Surrogate-model predictions

formula  method  remark  work of separation W_sep [J/m2]
rhombohedral RbErO2 (10-14) on rhombohedral RbLaSe2 (0001)  surrogate r2SCAN+rVV10  -  0.34
TaN (11-20) [P-6m2] on orthorhombic Cr3C (010)  surrogate r2SCAN+rVV10  -  4.63
tetragonal Zr2Ni (211) on orthorhombic LaRh (010)  surrogate r2SCAN+rVV10  -  2.4
cubic TbHg (111) on orthorhombic Ag2SO4 (001)  surrogate r2SCAN+rVV10  this method failed a lab check: work of separation  2.6
cubic Cs (111) on cubic PtSn2 (111)  surrogate r2SCAN+rVV10  -  0.98
P63/mmc Os(10-11) on I-42d AgAlSe2(110)  surrogate r2SCAN+rVV10  this method failed a lab check: work of separation  2.46
Cmcm Nb2B3(010) on Fm-3m RbI(100)  surrogate r2SCAN+rVV10  this method failed a lab check: work of separation  0.54
Ir (111)–YAlO3 (010) interface  surrogate r2SCAN+rVV10  this method failed a lab check: a work of adhesion's change between two substrates  2.21
Cmcm ZrTe5(010) on Pm-3m LiTl(100)  surrogate r2SCAN+rVV10  -  1.16
cubic YH2 (111) on orthorhombic FeAl6 (001)  surrogate r2SCAN+rVV10  -  1.72
orthorhombic CuSe2 (010) on orthorhombic Cu2CdSiS4 (010)  surrogate r2SCAN+rVV10  this method failed a lab check: work of separation  0.29
tetragonal CuBSe2 (101) on cubic ZnS (100)  surrogate r2SCAN+rVV10  -  1.06
hexagonal Cd (10-10) on orthorhombic FeB (001)  surrogate r2SCAN+rVV10  -  1.97
Cmcm SrSn(001) on P63/mmc AlTi4N3(0001)  surrogate r2SCAN+rVV10  -  2.13
cubic ZrMo2 (100) on cubic V3Sn (100)  surrogate r2SCAN+rVV10  -  4.65
tetragonal MoB (001) on cubic PbSe (100)  surrogate r2SCAN+rVV10  this method failed a lab check: work of separation  1.55
cubic YNi2 (110) on orthorhombic V3B4 (001)  surrogate r2SCAN+rVV10  -  4.38
orthorhombic CaPtO3 (010) on tetragonal TeO2 (100)  surrogate r2SCAN+rVV10  -  2.32
La(111) on Y-ended YB2(11−21) (aluminium diboride structure)  surrogate r2SCAN+rVV10  this method has passed no lab check, and failed one on pairs that react  1.83
cubic Co (100) on monoclinic InTaO4 (010)  surrogate r2SCAN+rVV10  this method failed a lab check: work of separation  1.67
cubic Na (110) on hexagonal LaSeF (10-12)  surrogate r2SCAN+rVV10  this method failed a lab check: work of separation  0.74
tetragonal PdHg (101) on rhombohedral YOF (0001)  surrogate r2SCAN+rVV10  this method failed a lab check: work of separation  0.36
Fe (110)–Al-terminated Ti3AlC2 (0001) interface  surrogate r2SCAN+rVV10  this method has passed no lab check, and failed one on pairs that react  3.8
Pnma Ba3GeO(010) on I222 Ag2BaSnSe4(001)  surrogate r2SCAN+rVV10  -  1.29